Rb3Sc(ClO3)6 (space group P-1) by ML-DFT (r2SCAN) => Poisson's ratio σ 0.252
Cs2NaGaF6 (space group P-3m1) by ML-DFT (r2SCAN) => Poisson's ratio σ 0.296
Ta2Pd3S8 (space group Pbam) by ML-DFT (r2SCAN) => Poisson's ratio σ 0.200
Ca2TaCoSi14 (space group R3m) by ML-DFT (r2SCAN) => Poisson's ratio σ 0.243
Lu4BiAsCl8O5 (space group Imma) by ML-DFT (r2SCAN) => Poisson's ratio σ 0.304
Ca5MgAl6 (space group P-6m2) by ML-DFT (r2SCAN) => Poisson's ratio σ 0.232
ScBa2Ga4 (space group I4/mmm) by ML-DFT (r2SCAN) => Poisson's ratio σ 0.244
TlZr3F15 (space group R-3c) by ML-DFT (r2SCAN) => Poisson's ratio σ 0.285
Zr6PtSb2 (space group P-62m) by ML-DFT (r2SCAN) => Poisson's ratio σ 0.276
Sc2CIn6 (space group P-3m1) by ML-DFT (r2SCAN) => Poisson's ratio σ 0.350
Ca4Mg4AlCo2Ru2 (space group R-3m) by ML-DFT (r2SCAN) => Poisson's ratio σ 0.287
Ca6Co3Sn6Ge4Pt15 (space group P-62m) by ML-DFT (r2SCAN) => Poisson's ratio σ 0.346
BaNiSn2 (space group Cmcm) by ML-DFT (r2SCAN) => Poisson's ratio σ 0.265
La5SnZn2 (space group I4/mcm) by ML-DFT (r2SCAN) => Poisson's ratio σ 0.309
BaSc2Te4 (space group P2/m) by ML-DFT (r2SCAN) => Poisson's ratio σ 0.255
MgTi10Ga16Rh2 (space group R-3m) by ML-DFT (r2SCAN) => Poisson's ratio σ 0.263
Hf3Mg2In3 (space group P-62m) by ML-DFT (r2SCAN) => Poisson's ratio σ 0.255
LaAg2Al3 (space group P6/mmm) by ML-DFT (r2SCAN) => Poisson's ratio σ 0.247
Si10H9MgNO8 (space group P-1) by ML-r2SCAN+rVV10 => Poisson's ratio σ 0.266
SrZr4Ti2Zn (space group Cm) by ML-DFT (r2SCAN) => Poisson's ratio σ 0.299
Zr2Al3Ni24SbP6 (space group I4mm) by ML-DFT (r2SCAN) => Poisson's ratio σ 0.315
YHfGeO (space group P4/nmm) by ML-DFT (r2SCAN) => Poisson's ratio σ 0.297
BNiO(AsO4) (space group P-1) by ML-DFT (r2SCAN) => Poisson's ratio σ 0.256
Ru3W3Si2 (space group R3m) by ML-DFT (r2SCAN) => Poisson's ratio σ 0.315
NiCu2Ag (space group Cmmm) by ML-DFT (r2SCAN) => Poisson's ratio σ 0.350
LiLa2AgS4 (space group P-421m) by ML-r2SCAN+rVV10 => Poisson's ratio σ 0.308
NbCoB2 (space group Pnma) by ML-DFT (r2SCAN) => Poisson's ratio σ 0.230
C28H30MnN6O8As2 (space group P-1) by ML-r2SCAN+rVV10 => Poisson's ratio σ 0.323
HfCrAl5 (space group P4/mmm) by ML-DFT (r2SCAN) => Poisson's ratio σ 0.230
SrCu2As2 (space group I4/mmm) by ML-DFT (r2SCAN) => Poisson's ratio σ 0.341
Mg2Co2P2C (space group C2/m) by ML-DFT (r2SCAN) => Poisson's ratio σ 0.293
CaSn(PO4)2 (space group C2/m) by ML-DFT (r2SCAN) => Poisson's ratio σ 0.216